# Neural-network predictions for possibly hypothetical materials

[ML-r²SCAN+U] Fe₇(PO₄)₆ (010) (space group P-1, #2), from the bulk band edges: ionization potential = 6.04 eV
[ML-r²SCAN with HSE06 band edges] SeO₃ (space group R-3c, #167), O vacancy (V_O) (remark: further charges may be stable): (0/1+) charge transition level above the VBM = 1.90 eV
[ML-hybrid DFT (HSE06)] AgPdSnS₄ (space group Imma, #74): estimated bandgap = 0.00 eV
[an ML model of a dielectric-dependent hybrid with spin–orbit coupling] SrZrO₃–Ca₀.₅Pb₀.₅SnO₃ heterointerface, (001) orientation, at the in-plane lattice constant of KTaO₃ (remark: this method failed a lab check): band offset CBM(Ca₀.₅Pb₀.₅SnO₃) − CBM(SrZrO₃) = -1.28 eV
[ML-DFT (r2SCAN)] ScH2 on Si(111): specific interface energy γi = 0.61 J m-2
[ML-r²SCAN with HSE06's shift] amorphous Te78Ge15Ni7 oxynitride with 50% N (remark: a learned potential made the glass; this method failed a lab check): estimated band gap energy by the Tauc method = 2.52 eV
[ML-DFT (r2SCAN)] SrZnV2O7 (space group P21/c), (11-1) surface: ionization potential = 7.19 eV
[ML-r²SCAN+rVV10] P6₃/mmc Ti₃AlC₂(0001) on a Pmc2₁ AlInN₂(010) [wurtzite (10-10)] substrate (remark: this method failed a lab check): work of separation = 3.89 J m-2
[ML-DFT (r2SCAN)] Ti7Ga6CuSn4 (space group P42/ncm): E_form = -0.37 eV/atom
[ML-DFT (r2SCAN)] Ba₄GeO₆ (space group R-3c, #167): hole effective mass mh* = 2.13 m_0
[ML-r²SCAN+rVV10] bilayer Pd2SbI2 (remark: this method failed a lab check): work of separation = 0.335 J m-2
[ML-r²SCAN with HSE06 band edges] ordered Sr₀.₈Ca₀.₂S (space group C2/m, #12), Sm atom occupying a Ca lattice site (Sm_Ca), in the growth that favours it most (remark: further charges may be stable): defect formation energy with EF halfway between the VBM and CBM = -1.29 eV
[ML-DFT (r2SCAN)] Lu₄Ti₁₆V₆GaSi₃₉ (space group I-4m2, #119): shear modulus G = 114 GPa
[ML-DFT (r2SCAN)] Ba₂Sb₂O₅ (space group P2₁/c, #14): static k value = 21.6
[ML-r²SCAN+rVV10 with HSE06 band edges] P4mm PbTiO₃(100)/P4/nmm LaCuOS(101) heterojunction: band offset VBM(PbTiO₃) − VBM(LaCuOS) = -1.39 eV
[ML-r²SCAN+rVV10] LiY₂AgTe₄ (space group P2₁, #4): bulk modulus B0 = 42.5 GPa
[ML-DFT (r2SCAN)] GaVO₄ (space group P-1, #2): bulk modulus B0 = 114 GPa
[ML-DFT (r2SCAN)] BaMo₂O₇ (space group Pa-3, #205): effective mass of electrons = 7.4 m_0
[ML-DFT (r2SCAN)] Y₄ZrN₅ (space group P-3m1, #164): estimated bandgap = 0.00 eV
[ML-DFT (r2SCAN)] Zr₆TeS₁₇ (space group Pm, #6) (remark: without LO-TO splitting): ω_max(Γ) = 516 cm⁻¹
[ML-hybrid DFT (HSE06)] Ga₃BO₆ (010) (space group P-1, #2), from the bulk band edges: ionization potential = 8.16 eV
[ML-r²SCAN with HSE06 band edges] Hf2Au on CdS(0001) (remark: this method failed a lab check): φBn = -0.25 eV
[ML-r²SCAN+rVV10 with HSE06 band edges] F-43m ZnTe(110)/Pm-3m BaSnO₃(110) heterojunction: band offset VBM(ZnTe) − VBM(BaSnO₃) = 2.74 eV
[ML-hybrid DFT (HSE06)] LaSrAlO₆ (space group P-31c, #163): estimated bandgap = 4.52 eV
[ML-DFT (r2SCAN)] BaCa(BO₃)F (space group Cm, #8): E_form = -3.30 eV/atom
[ML-r²SCAN+rVV10] Rb₆NaMnAs₃ (space group P-62c, #190): effective mass of electrons = 0.236 m_0
[ML-HSE06 with spin–orbit coupling] Hg0.1875Cd0.8125Se/In0.125Ga0.875As0.3125Sb0.6875 on InP(001) (remark: this method failed a lab check): band offset VBM(Hg₀.₁₈₇₅Cd₀.₈₁₂₅Se) − VBM(In₀.₁₂₅Ga₀.₈₇₅As₀.₃₁₂₅Sb₀.₆₈₇₅) = -1.15 eV
[ML-DFT (r2SCAN)] BiCr/SiO₂ stack (remark: a learned potential made the glass): unrelaxed work of separation = 0.04 J m-2
[ML-DFT (r2SCAN)] ordered Sr₀.₅Ca₀.₅O₂ (space group C2, #5): r2SCAN-BTE orientationally averaged lattice thermal conductivity at 300 K in the isotopically pure limit = 5.9 W/m-K
[ML-r²SCAN+rVV10] amorphous Al39Nb34Hf27 oxide (remark: a learned potential made the glass): mass density ρm = 5.53 g/cm3
[ML-r²SCAN+rVV10] AgZn₂InS₄ (101) (space group I-42m, #121): surface formation energy = 0.65 J m-2
[ML-hybrid DFT (HSE06)] TlGa8In7P16 (space group I-42m): E_form = -0.37 eV/atom